Estimates from a network trained on simulations for materials that may not exist (not simulated directly)

With ML-r2SCAN+U, we obtain for O6SnTiTl4 (P21/m, #11) an electron effective mass m* of 0.48 m0.
Calculations on AgO6PdTe (C2/c, #15) with ML-r2SCAN yield an electron effective mass m* of 2.13 m0.